Properties predicted by machine learning for materials that may not exist (not calculations)

When P63/mmc Ti2AlC(0001) on P42/mnm MoO2(100) is calculated with ML-r2SCAN+rVV10 (remark: this method failed a lab check), the work of separation W_sep is 4.68 J/m2.
When orthorhombic praseodymium metaphosphate (PrP3O9) (C2221) is calculated with ML-DFT-r2SCAN, the incompressibility is 69 GPa.